Estimated by a model fitted to DFT

[ML-estimated HSE] monoclinic IGZO (InGaZnO4) in No. 10, V_O–Be_Zn pair, long-range-ordered alloy: association energy (positive means attraction) for neutral defects = -0.05 eV
[estimated r²SCAN] ZnS in F-43m, Sb migration by the interstitial mechanism, zinc-blende, charge -1: migration barrier = 0.74 eV
[surrogate HSE] germanium (Ge), Li_i–Li_i pair: association energy (positive means attraction) for EF at the CBM = 0 eV
[ML-HSE] gallium nitride (GaN), W_Ga–C_N pair: association energy (positive means attraction) for neutral defects = 3.16 eV
[surrogate HSE] gallium phosphide (GaP), C_i–Si_Ga pair (remark: shallow levels aren't counted): (0/-1) charge transition level above the VBM = 1.25 eV
[surrogate HSE] monoclinic zirconia, La_Zr–As_Zr pair (remark: shallow levels aren't counted): (+2/+1) charge transition level above the VBM = 0.27 eV
[surrogate HSE] beta-silicon nitride in No. 176, Cd_Si–C_N pair: association energy (positive means attraction) for EF at the VBM = 2.72 eV
[estimated HSE] alpha-alumina, Zn_Al–Be_Al pair: association energy (positive means attraction) for EF at the VBM = -0.23 eV
[ML-predicted HSE] h-boron nitride, V_B–In_B pair: association energy (positive means attraction) for (In_B–V_B)^{-1} from In_B^{0} + V_B^{-1} = 2.45 eV
[estimated HSE] aluminum nitride (AlN), V_Al–Se_N pair (remark: shallow levels aren't counted): (+3/+2) charge transition level above the VBM = 0.07 eV
[estimated HSE] 2H-molybdenum disulfide in No. 194, V_Mo–N_S pair: association energy (positive means attraction) for neutral defects = 0.45 eV
[ML-estimated HSE] ZnTe in F-43m, K on Zn's site next to a vacancy of Zn (remark: shallow levels aren't counted): (-2/-3) charge transition level below the CBM = 1.24 eV
[surrogate HSE] o-hafnium oxide in No. 29, La_Hf–Fe_Hf pair: association energy (positive means attraction) for (Fe_Hf–La_Hf)^{+2} from Fe_Hf^{+1} + La_Hf^{+1} = 0.34 eV
[ML-estimated HSE] β-gallium oxide, vanadium interstitial migration, charge state +5: migration barrier = 1.18 eV
[ML-estimated HSE] low quartz (silica), Zn_Si–Sn_Si pair: association energy (positive means attraction) for (Sn_Si–Zn_Si)^{0} from Sn_Si^{0} + Zn_Si^{0} = 0.56 eV
[ML-estimated HSE] silicon (Si), H_i–Cu_i pair (remark: shallow levels aren't counted): (+2/0) charge transition level above the VBM = 0.04 eV
[surrogate HSE] sinoite (disilicon dinitride oxide), V_O–Lu_Si pair (remark: shallow levels aren't counted): (-1/-2) charge transition level above the VBM = 6.38 eV
[ML-predicted r²SCAN] rhombohedral lanthanum aluminate, As interstitial migration, charge state +1: migration barrier = 1.32 eV
[ML-predicted r²SCAN] rock salt tantalum carbide, F interstitial migration: migration barrier = 1.14 eV
[surrogate HSE] rutile tin dioxide, vanadium interstitial migration, charge state +2: migration barrier = 1.07 eV
[surrogate r²SCAN] fluorite-type cobalt disilicide, migration of the Ta_Si–V_Si pair: migration barrier = 2.2 eV
[ML-HSE] ZrSiO4 in I41/amd, B on Zr's site next to interstitial K: association energy (positive means attraction) for (B_Zr–K_i)^{+2} from B_Zr^{+1} + K_i^{+1} = 0.87 eV
[surrogate HSE] c-boron arsenide, O_i–Mn_i pair (remark: shallow levels aren't counted): (+1/0) charge transition level above the VBM = 1.34 eV
[estimated HSE] A-type lanthanum oxide, Nb_La–Al_La pair: association energy (positive means attraction) for (Al_La–Nb_La)^{+3} from Al_La^{+1} + Nb_La^{+2} = 0.14 eV
[ML-predicted HSE] zinc oxide (ZnO), N_i–Ge_Zn pair: association energy (positive means attraction) for neutral defects = 2.14 eV
[ML-HSE] ceria (CeO2) in Fm-3m, Mg on Ce's site next to Mo on Ce's site: association energy (positive means attraction) for (Mg_Ce–Mo_Ce)^{-1} from Mg_Ce^{-2} + Mo_Ce^{+1} = 0.59 eV
[estimated HSE] monoclinic ordered Hf0.5Zr0.5O2 in No. 7, Mn_Zr–I_O pair, long-range-ordered alloy: association energy (positive means attraction) for (I_O–Mn_Zr)^{+4} from I_O^{+3} + Mn_Zr^{+1} = 1.03 eV
[estimated HSE] indium phosphide (InP), V_In–Mn_In pair: association energy (positive means attraction) for (Mn_In–V_In)^{-1} from Mn_In^{-1} + V_In^{0} = 0.38 eV
[ML-predicted HSE] gallium arsenide (GaAs), H_i–Al_Ga pair (remark: shallow levels aren't counted): (+1/-1) charge transition level above the VBM = 0.83 eV
[estimated HSE] bixbyite In2O3 in Ia-3, Na on In's site next to interstitial H: association energy (positive means attraction) for Fermi level at the host's own trapped hole's level = 0.54 eV
[ML-predicted HSE] MgO in Fm-3m, Sr on Mg's site next to Ti on Mg's site (remark: shallow levels aren't counted): (+1/0) charge transition level above the VBM = 4.9 eV
[ML-predicted HSE] C in Fd-3m, Br on C's site next to interstitial C (remark: shallow levels aren't counted): (+1/0) charge transition level above the VBM = 3.18 eV